formula	theory	remark	hole barrier from the first layer into the second [eV]
β-Al1.5In0.25Ga0.25O3/β-Al0.25In0.25Ga1.5O3 heterojunction (substrate: β-Al0.25Ga1.75O3(010))	an ML model of a dielectric-dependent hybrid+SOC	this method failed a lab check	-0.21